Surrogate-model predictions

## Bi₃Se₄ (0001)/TaB (001)
ML-predicted r2SCAN+rVV10 results
work of interfacial separation: 2.24 J m⁻²

## ScAl₃ (110)/CoAsS (010)
ML-predicted r2SCAN+rVV10 results
remark: this method failed a lab check: work of separation
work of interfacial separation: 2.16 J m⁻²